| compound | method | remark | reversible work per unit area to separate the interface into two free surfaces [J m⁻²] |
|---|---|---|---|
| AgMg(110)/corundum-type In2O3(0001) | ML-r2SCAN+rVV10 | this method failed a lab check | 1.82 |
| CuZn(110) on W2C(101) (ζ-Fe2N structure) | ML-r2SCAN+rVV10 | this method failed a lab check | 3.18 |
| Al(111)/Sr-terminated SrSnO3(010) | ML-r2SCAN+rVV10 | this method failed a lab check | 0.98 |
| Ti(0001)/BaO(001) | ML-r2SCAN+rVV10 | this method failed a lab check | 1.61 |
| AgMg(110)/MoN-terminated MoN(11−20) | ML-r2SCAN+rVV10 | this method failed a lab check | 2.31 |
| Na(110)/WO3(010) | ML-r2SCAN+rVV10 | this method failed a lab check | 1.81 |
| Au(001)/Al-terminated Ti2AlC(0001) | ML-r2SCAN+rVV10 | this method failed a lab check | 3.21 |
| Pb(001) on SiO2(111) (α-cristobalite structure) | ML-r2SCAN+rVV10 | this method failed a lab check | 0.37 |
| W(110) on Ta2B(101) (CuAl2 structure) | ML-r2SCAN+rVV10 | this method failed a lab check | 5.24 |
| Ta(110)/ReO3(110) | ML-r2SCAN+rVV10 | this method failed a lab check | 4.11 |
| Cu3Au(111)/PdCoO2(01−12) | ML-r2SCAN+rVV10 | this method failed a lab check | 1.92 |
| Na(110)/LiTaO3(10−10) | ML-r2SCAN+rVV10 | this method failed a lab check | 0.72 |
| Sn(100)/YF3(001) | ML-r2SCAN+rVV10 | this method failed a lab check | 0.41 |
| Ag(001)/Pd2Si(11−21) | ML-r2SCAN+rVV10 | this method failed a lab check | 2.30 |
| Cu(001)/MoB2(10−14) | ML-r2SCAN+rVV10 | this method failed a lab check | 3.32 |
| TiN(001) on ThO2(111) (fluorite structure) | ML-r2SCAN+rVV10 | this method failed a lab check | 0.82 |
| Cu(111)/KTaO3(110) | ML-r2SCAN+rVV10 | this method failed a lab check | 0.80 |
| Na(110)/C49-type TiSi2(001) | ML-r2SCAN+rVV10 | this method failed a lab check | 1.10 |
| Fe(110) on Ti-ended Ti5Si3(0001) (Mn5Si3 structure) | ML-r2SCAN+rVV10 | this method failed a lab check | 3.66 |
| Ca(111)/TiN(001) | ML-r2SCAN+rVV10 | this method failed a lab check | 1.30 |
| CuPd(110)/β-gallia-type Al2O3(100) | ML-r2SCAN+rVV10 | this method failed a lab check | 0.76 |
| V(110) on GaN(11−20) (wurtzite structure) | ML-r2SCAN+rVV10 | this method failed a lab check | 3.55 |
| Ni(111) on Mg2SiO4(100) (olivine structure) | ML-r2SCAN+rVV10 | this method failed a lab check | 1.09 |
| Ag(111)/GaN(10−10) | ML-r2SCAN+rVV10 | this method failed a lab check | 1.41 |
| Ba(110) on GaN(11−20) (wurtzite structure) | ML-r2SCAN+rVV10 | this method failed a lab check | 1.50 |
| Ru(0001)/TaN-terminated Ta2N(−12−11) | ML-r2SCAN+rVV10 | this method failed a lab check | 4.96 |
| Al3Sc(111) on ScPO4(100) (zircon structure) | ML-r2SCAN+rVV10 | this method failed a lab check | 0.69 |
| Ir(111)/SrO-terminated SrTiO3(001) | ML-r2SCAN+rVV10 | this method failed a lab check | 0.90 |
| Mo(110)/B-terminated MgB2(0001) | ML-r2SCAN+rVV10 | this method failed a lab check | 6.22 |
| CuAu(101)/CaO(110) | ML-r2SCAN+rVV10 | this method failed a lab check | 1.38 |
| Fe(110)/TaB(111) | ML-r2SCAN+rVV10 | this method failed a lab check | 4.79 |
| Pt(001) on NbSi2(0001) (C40 structure) | ML-r2SCAN+rVV10 | this method failed a lab check | 5.27 |